Estimates from a network trained on simulations for known or invented materials (not simulated directly)

## Nb1 O5 P1 (C2/m, #12)
ML-r2SCAN+rVV10 results
isotopically pure average lattice thermal conductivity at room temperature (r2SCAN, BTE): 9 W/(m·K)

## Mg1 N2 Zr1 (I41/amd, #141), calculated at 300 K
ML-r2SCAN results
phonon thermal conductivity of the isotopically pure crystal: 13 W/(m·K)

## BeGeSb2 (I-42d)
ML-r2SCAN+rVV10 results
isotopically pure average lattice thermal conductivity at room temperature (r2SCAN, BTE): 42 W/(m·K)

## Ge2 Hf1 O7 Ra1 (C2, #5), calculated at 300 K
ML-r2SCAN results
phonon thermal conductivity of the isotopically pure crystal: 4 W/(m·K)